Rough figures, taken from calculations and perturbed at random

Compound & System & Method & Remark & Result \\
\hline
θ-Al2O3 & Si_Al-V_O pair & approximate HSE06 & Si_Al–v_O(-4) can rearrange into a lower defect; some electrons of Si_Al–v_O(-4) may be the host's own; Si_Al–v_O(-4) may not be converged & binding energy (Fermi level at the conduction band's bottom) 1.13 eV \\
4H-SiC & B_C-F_i complex & approximate HSE06 & - & binding energy associated with B_C(-1) + F_i(-1) → B_C–F_i(-2) -0.46 eV \\
polar orthorhombic HfO2 & Mg_Hf-Sc_Hf complex & approximate HSE06 & the host may rearrange around Mg_Hf–Sc_Hf(+1); the host may rearrange around Mg_Hf(+1) & complex binding energy, Mg_Hf(+1) + Sc_Hf(0) → Mg_Hf–Sc_Hf(+1) 1.03 eV \\
silicon & Te at a site normally held by Si next to a single C interstitial & approximate HSE06 & the host may rearrange around Te_Si–C_i(+1); the host may rearrange around Te_Si–C_i(0) & thermodynamic charge transition level (+1/0) from the valence band 0.35 eV \\